Estimates, from a fitted model

# ML-estimated band gap [electron volts]; ML-estimated bulk modulus K [GPa]; ML-estimated Young's modulus [GPa]; ML-estimated volume per atom [Å³]
KYbO2: 4.47 90 130 15.27
PrGa₀.₄In₂.₆Se₆: 1.51 46 53 26.4
Dy₂Se₃: 1.82 71 80 25.4
HfErBiS5: 1.26 54 70 23.0
K₂Te₃O₈: 2.93 47 61 16.58
ZnLi₂SiSe₄: 3.08 43 46 22.5
Ga₁.₉₅Sn₀.₀₅O₃: 4.95 180 220 10.56
PdK₂Br₆: 1.60 16 17 30.1